These calculated values have been blurred a little, so none is exact

At the approximate HSE06 level, the W interstitial carrying total charge +6 in Sc2O3 (bixbyite) (remark: r2SCAN's barrier changed by -1.05 eV from the smaller supercell to the larger, so it may not be converged in the cell's size; In r2SCAN a form with the displaced host atom further from the guest, or the host further rearranged, lies up to 1.3 eV below the lowest compact form) shows a migration barrier (in all three dimensions) of 2.63 eV.